Values estimated by a neural network for materials that may not exist (not calculations):

Calculations on Au3Cr in contact with amorphous ZrO2 with ML-r²SCAN (remark: a learned potential made the glass) yield a work per unit area to separate the interface without relaxation of 1.29 J/m². Calculations on RuMo on amorphous Al2O3 with ML-r²SCAN (remark: a learned potential made the glass) yield a work per unit area to separate the interface without relaxation of 2.13 J/m². Calculations on Os3Ru on amorphous ZrO2 with ML-r²SCAN (remark: a learned potential made the glass) yield a work per unit area to separate the interface without relaxation of 2.27 J/m². Calculations on crystalline Ti3Cd on amorphous Al2O3 with ML-r²SCAN (remark: a learned potential made the glass) yield a work per unit area to separate the interface without relaxation of 3.23 J/m². With ML-r²SCAN, we obtain for La3Pb in contact with amorphous HfSiO4 (remark: a learned potential made the glass) a work per unit area to separate the interface without relaxation of 2.48 J/m². With ML-r²SCAN, we obtain for Zr3Cd in contact with amorphous Al2O3, interfacial oxygen 7 nm⁻² (remark: a learned potential made the glass) a work per unit area to separate the interface without relaxation of 2.56 J/m². With ML-r²SCAN, we obtain for Zn3Ti in contact with amorphous SiO2 (remark: a learned potential made the glass) a work per unit area to separate the interface without relaxation of 0.45 J/m². Calculations on crystalline TiHf in contact with amorphous HfSiO4 with ML-r²SCAN (remark: a learned potential made the glass) yield a work per unit area to separate the interface without relaxation of 3.37 J/m². Calculations on Sb3Be in contact with amorphous Al2O3 with ML-r²SCAN (remark: a learned potential made the glass) yield a work per unit area to separate the interface without relaxation of 1.04 J/m². With ML-r²SCAN, we obtain for OsW in contact with amorphous Al2O3 (remark: a learned potential made the glass) a work per unit area to separate the interface without relaxation of 2.37 J/m². Calculations on Ti3In on amorphous HfO2 with ML-r²SCAN (remark: a learned potential made the glass) yield a work per unit area to separate the interface without relaxation of 2.86 J/m². With ML-r²SCAN, we obtain for crystalline Ti3YN4 in contact with amorphous ZrO2, interfacial oxygen 2 nm⁻² (remark: a learned potential made the glass) a work per unit area to separate the interface without relaxation of 3.68 J/m². With ML-r²SCAN, we obtain for AuZr in contact with amorphous ZrO2 (remark: a learned potential made the glass) a work per unit area to separate the interface without relaxation of 3.37 J/m². Calculations on crystalline Au3Zn in contact with amorphous ZrO2 with ML-r²SCAN (remark: a learned potential made the glass) yield a work per unit area to separate the interface without relaxation of 0.75 J/m². With ML-r²SCAN, we obtain for TaNb in contact with amorphous HfO2 (remark: a learned potential made the glass) a work per unit area to separate the interface without relaxation of 3.23 J/m². Calculations on HfCa in contact with amorphous HfO2 with ML-r²SCAN (remark: a learned potential made the glass) yield a work per unit area to separate the interface without relaxation of 2.96 J/m².